# Values estimated by a neural network for real and hypothetical materials

FeSn(0001)/Cu(100) interface | ML-r2SCAN+rVV10 (remark: this method failed a lab check) | separation work 3.07 J/m^2
Ti2N(210)/Mg2V2O7(001) interface | ML-r2SCAN+rVV10 (remark: this method failed a lab check) | separation work 3.13 J/m^2
Ag(100)/TaNi2(110) interface | ML-r2SCAN+rVV10 (remark: this method failed a lab check) | separation work 2.89 J/m^2
PdSe(100)/Bi2Te2S(0001) interface | ML-r2SCAN+rVV10 (remark: this method failed a lab check) | separation work 0.45 J/m^2
Cmmm Ta5B6(010) on P-4m2 AlInP2(001) [zincblende (100)] | ML-r2SCAN+rVV10 (remark: this method failed a lab check) | separation work 2.32 J/m^2
PtSi(011)/Ru7B3(0001) interface | ML-r2SCAN+rVV10 (remark: this method failed a lab check) | separation work 4.18 J/m^2
In2Se3(10-10)/InP(110) interface | ML-r2SCAN+rVV10 (remark: this method failed a lab check) | separation work 0.75 J/m^2
NaCl(110)/Cs2SnCl6(100) interface | ML-r2SCAN+rVV10 (remark: this method failed a lab check) | separation work 0.21 J/m^2
TaAs(001)/HfO2(001) [Pbca] interface | ML-r2SCAN+rVV10 (remark: this method failed a lab check) | separation work 2.94 J/m^2
Gd3GaO6(110)/NbBO4(110) interface | ML-r2SCAN+rVV10 (remark: this method failed a lab check) | separation work 1.18 J/m^2
LuNbO4(110)/CuPN2(110) interface | ML-r2SCAN+rVV10 (remark: this method failed a lab check) | separation work 1.61 J/m^2
monoclinic ZrO2(110)/Ba2TiO4(010) interface | ML-r2SCAN+rVV10 (remark: this method failed a lab check) | separation work 1.35 J/m^2
BeO(11-20)/cubic CdS(110) interface | ML-r2SCAN+rVV10 (remark: this method failed a lab check) | separation work 0.35 J/m^2
Cu3NbSe4(110)/Ba2HfS4(001) interface | ML-r2SCAN+rVV10 (remark: this method failed a lab check) | separation work 0.74 J/m^2
In(101)/CaTi2O4(001) interface | ML-r2SCAN+rVV10 (remark: this method failed a lab check) | separation work 1.22 J/m^2
NdS(100)/CuInO2(01-12) interface | ML-r2SCAN+rVV10 (remark: this method failed a lab check) | separation work 1.39 J/m^2
Cmcm YSi(111) on I4/mcm CoSn2(110) | ML-r2SCAN+rVV10 (remark: this method failed a lab check) | separation work 1.83 J/m^2
cubic CsPbBr3(100)/BAs(111)B interface | ML-r2SCAN+rVV10 (remark: this method failed a lab check) | separation work 0.60 J/m^2
Pt3Si(10-1)/AlNbO4(110) interface | ML-r2SCAN+rVV10 (remark: this method failed a lab check) | separation work 1.16 J/m^2
YPtSb(110)/hexagonal BN(0001) interface | ML-r2SCAN+rVV10 (remark: this method failed a lab check) | separation work 0.39 J/m^2
Pa(101)/TiAlN2(110) [rock salt (100)] interface | ML-r2SCAN+rVV10 (remark: this method failed a lab check) | separation work 2.50 J/m^2
NiSi2(111)/orthorhombic BiScO3(010) interface | ML-r2SCAN+rVV10 (remark: this method failed a lab check) | separation work 1.68 J/m^2
Fd-3m Si(100) on F-43m ZnS(111)A | ML-r2SCAN+rVV10 (remark: this method failed a lab check) | separation work 1.63 J/m^2
Im-3m V(100) on P42/mnm MgF2(110) | ML-r2SCAN+rVV10 (remark: this method failed a lab check) | separation work 0.82 J/m^2
YSb(100)/Bi2O2Se(103) interface | ML-r2SCAN+rVV10 (remark: this method failed a lab check) | separation work 1.05 J/m^2
P63/mmc MgMoN2(10-12) on Fddd Ag2SeO4(011) | ML-r2SCAN+rVV10 (remark: this method failed a lab check) | separation work 2.09 J/m^2
Rh2P(111)/CaNb2O6(100) interface | ML-r2SCAN+rVV10 (remark: this method failed a lab check) | separation work 0.79 J/m^2
Al(111)/Sr4As2O(001) interface | ML-r2SCAN+rVV10 (remark: this method failed a lab check) | separation work 0.84 J/m^2
Im-3m Fe(110) on P42/mmc PtS(101) | ML-r2SCAN+rVV10 (remark: this method failed a lab check) | separation work 2.92 J/m^2
SrSe(100)/TaNi3(001) interface | ML-r2SCAN+rVV10 (remark: this method failed a lab check) | separation work 1.45 J/m^2
CrB4(101)/Li2O(111) interface | ML-r2SCAN+rVV10 (remark: this method failed a lab check) | separation work 0.69 J/m^2
Nb3B4(001)/PbSe(110) interface | ML-r2SCAN+rVV10 (remark: this method failed a lab check) | separation work 2.30 J/m^2